Machine-learning estimates, not calculations

bixbyite Y$_{2}$O$_{3}$, Y-vacancy-assisted migration of Y-site Ti, q=-3 by surrogate HSE -> migration barrier 2.65 eV